# ML estimates for known or invented materials (not calculations)

Q: What does ML-DFT (r2SCAN) give for YNiIrGa2 in P4/nmm?
A: The G is 38.5 GPa.

Task: estimate the ML-r2SCAN, quasi-harmonic to first order result for LiZnTlGeP4 in I-4.
Answer: mean linear thermal expansion coefficient at 300 K from r2SCAN 9.4 10⁻⁶/K

Task: estimate the ML-hybrid DFT (HSE06) result for trigonal GeSiHF in P3m1, trigonal.
Answer: predicted VBM–CBM gap 2.31 eV

Q: What does ML-DFT (r2SCAN) give for crystalline Ti3Co on amorphous ZrO2 (remark: a learned potential made the glass)?
A: The work of adhesion W_ad for rigid separation is 4.67 J/m2.